{"formula": "ScGeN", "sg": "Pca21, no. 29", "case": "(010) slab", "xc": "ML-r²SCAN", "surface energy [J/m2]": 0.97}
{"formula": "Ca3AsBr3", "sg": "Pm-3m, no. 221", "case": "(110) slab", "xc": "ML-r²SCAN+rVV10", "surface energy [J/m2]": 0.62}
{"formula": "IrBi3O6", "sg": "R-3, no. 148", "case": "(11-20) slab", "xc": "ML-r²SCAN", "surface energy [J/m2]": 0.32}
{"formula": "Al2Cu2Se3S", "sg": "C2, no. 5", "case": "(110) slab", "xc": "ML-r²SCAN+rVV10", "surface energy [J/m2]": 0.64}
{"formula": "Sn2Sc4TeS", "sg": "Cmmm, no. 65", "case": "(001) slab", "xc": "ML-r²SCAN", "surface energy [J/m2]": 0.59}
{"formula": "PrNaO2", "sg": "P21/c, no. 14", "case": "(11-1) slab", "xc": "ML-r²SCAN", "surface energy [J/m2]": 0.76}
{"formula": "AlY2Ge3", "sg": "Pnma, no. 62", "case": "(100) slab", "xc": "ML-r²SCAN", "surface energy [J/m2]": 0.89}
{"formula": "Nb5Ge3B", "sg": "P63/mcm, no. 193", "case": "(10-12) slab", "xc": "ML-r²SCAN", "surface energy [J/m2]": 2.13}
{"formula": "AlMg2CuS4", "sg": "Pmn21, no. 31", "case": "(010) slab", "xc": "ML-r²SCAN", "surface energy [J/m2]": 0.49}
{"formula": "FeMgSrF7", "sg": "P21/c, no. 14", "case": "(12-1) slab", "xc": "ML-r²SCAN+U", "surface energy [J/m2]": 0.56}
{"formula": "Au8Cu2Hf", "sg": "C2/m, no. 12", "case": "(010) slab", "xc": "ML-GGA-PBEsol", "surface energy [J/m2]": 1.26}
{"formula": "LuAu3N20O56", "sg": "P-1, no. 2", "case": "(001) slab", "xc": "ML-r²SCAN+rVV10", "surface energy [J/m2]": 0.21}
{"formula": "Pd4Pt3Ag", "sg": "C2/m", "case": "(20-1) surface", "xc": "ML-r²SCAN", "surface energy [J/m2]": 1.59}
{"formula": "Tm4Sc2O9", "sg": "P-3c1, no. 165", "case": "(10-11) slab", "xc": "ML-r²SCAN", "surface energy [J/m2]": 1.56}
{"formula": "Gd3InRh", "sg": "Cmmm", "case": "(221) surface", "xc": "ML-r²SCAN", "surface energy [J/m2]": 0.97}
{"formula": "Cd3K2Br8", "sg": "P3121, no. 152", "case": "(01-12) slab", "xc": "ML-r²SCAN+rVV10", "surface energy [J/m2]": 0.25}